SrAl(BO<sub>3</sub>)F<sub>2</sub> (P-62c, no. 190), lithium replacing strontium
functional: ML-r2SCAN with HSE06 band edges
remark: further charges may be stable
ε(+1/0) − E<sub>v</sub>: 0.84 eV

O-terminated diamond(100) contacted by Nb<sub>3</sub>In
functional: ML-r2SCAN with HSE06 band edges
remark: this method failed a lab check
n-SBH: 3.42 eV

Al(111)/SiO<sub>2</sub>(111) (α-cristobalite type) stack
functional: ML-r2SCAN+rVV10 with HSE06 band edges
n-SBH: 4.07 eV

Ta<sub>0.26</sub>B<sub>0.21</sub>C<sub>0.07</sub>H<sub>0.46</sub> glass (ρ = 2.376 g/cm³)
functional: ML-DFT (r2SCAN)
remark: a learned potential made the glass
static relative permittivity: 15.3

Ca2FeCuMoO7 (P-1), neutral O vacancy, O-rich
functional: ML-r2SCAN+U
ΔE<sub>f</sub>: 3.65 eV

amorphous Mo81Sr19 oxynitride with 50% N
functional: ML-r2SCAN+rVV10
remark: a learned potential made the glass
density: 5.45 g/cc

Co<sub>0.32</sub>Ni<sub>0.3</sub>B<sub>0.15</sub>P<sub>0.23</sub> glass
functional: ML-DFT (r2SCAN)
remark: a learned potential made the glass; the modulus is about 15% above a fully relaxed glass's
Young's modulus (Y): 156 GPa

Zn(0001)/scheelite-type HfGeO<sub>4</sub>(001) stack
functional: ML-r2SCAN+rVV10 with HSE06 band edges
n-SBH: 1.32 eV

CaInAlO<sub>4</sub> (I4mm, no. 107)
functional: ML-DD-RSH-CAM with spin-orbit coupling
predicted band gap E<sub>g</sub>: 5.33 eV

K<sub>0.5</sub>Na<sub>0.5</sub>TaO<sub>3</sub>/PbSnO<sub>3</sub> interface on SrTiO<sub>3</sub>(001)
functional: an ML model of a dielectric-dependent hybrid + spin-orbit coupling
remark: this method failed a lab check
CBO (PbSnO<sub>3</sub> − K<sub>0.5</sub>Na<sub>0.5</sub>TaO<sub>3</sub>): -0.06 eV

MnFe<sub>3</sub> (0 0 1) (Pmm2, no. 25)
functional: ML-DFT (r2SCAN)
surface energy γ: 2.11 J m-2

Zr2MnAl3 (P63/mmc)
functional: ML-DFT (r2SCAN)
enthalpy of formation: -0.54 eV per atom

CaSn<sub>4</sub>Se<sub>5</sub> (I4/m, no. 87), antisite selenium on the calcium sublattice
functional: ML-r2SCAN+rVV10 with HSE06 band edges
remark: further charges may be stable
ε(+1/0) − E<sub>v</sub>: 0.01 eV

MgZn<sub>2</sub>Sb<sub>3</sub>Ir<sub>3</sub>Se<sub>2</sub>S<sub>4</sub> (0 1 0) (Pca2<sub>1</sub>, no. 29), from the bulk band edges
functional: ML-hybrid DFT (HSE06)
ionisation energy: 5.45 eV

SrAl<sub>4</sub>O<sub>7</sub> (P6<sub>3</sub>/m, no. 176)
functional: ML-DFT (r2SCAN)
ε<sub>∞</sub>: 2.95

Ru(0001)/SnS monolayer junction
functional: ML-r2SCAN+rVV10
work of separation without relaxation: 2.34 J m-2

GaN channel with an a-Sr<sub>0.7</sub>Be<sub>0.3</sub>O dielectric
functional: ML-r2SCAN with hybrid band edges
remark: a learned potential made the glass; this method failed a lab check
conduction band offset (CBO, barrier for electrons): 1.37 eV

C11H12Cl2N6O (P-1)
functional: ML-r2SCAN+rVV10
modulus of elasticity in shear: 5.7 GPa

amorphous Zr77Ta23 oxide
functional: ML-r2SCAN+rVV10
remark: a learned potential made the glass
energy of formation ΔE<sub>f</sub>: -3.51 eV per atom

Ti<sub>2</sub>GaFe<sub>2</sub>Ag<sub>4</sub>Ru (Amm2, no. 38)
functional: ML-DFT (r2SCAN)
intraband plasma frequency: 2.92 eV

orthorhombic Ru<sub>5</sub>Si<sub>3</sub>(110)/tetragonal PbTiO<sub>3</sub>(210) interface, fit 2
functional: ML-r2SCAN+rVV10
remark: this method failed a lab check
ideal work of separation (W<sub>sep</sub>): 1.90 J m-2

Al<sub>0.65</sub>La<sub>0.23</sub>Hf<sub>0.12</sub>O<sub>1.56</sub> glass
functional: ML-DFT (r2SCAN)
remark: a learned potential made the glass
static relative permittivity: 13.7

Sc<sub>5</sub>P<sub>4</sub>S (1 1 0) (I4/m, no. 87)
functional: ML-RPBE
RPBE ΔE<sub>ads</sub>(*N): 0.58 eV

Ca<sub>4</sub>NTe<sub>2</sub> (I4/mmm, no. 139), neutral nitrogen monovacancy, N-rich chemical potentials
functional: ML-DFT (r2SCAN)
ΔE<sub>f</sub>: 2.98 eV